{"formula": "KNaTe", "sg": "Pnma", "case": "Te-site Cl", "xc": "ML-hybrid DFT (HSE06)", "remark": "further charges may be stable", "trap level Et − Ev (0/+) [eV]": 2.77}
{"formula": "FeCoSi", "sg": "Pnma", "xc": "ML-r2SCAN, from the Fermi surface", "mean plasma frequency [eV]": 4.28}
{"formula": "MgIn on a BAs(001) substrate", "xc": "ML-r2SCAN with HSE06 band edges", "remark": "this method failed a lab check", "Schottky barrier height for electrons [eV]": 1.29}
{"formula": "Ni2Si on an AlN(10-10) substrate", "xc": "ML-DFT (r2SCAN)", "specific interfacial energy [J m-2]": 2.38}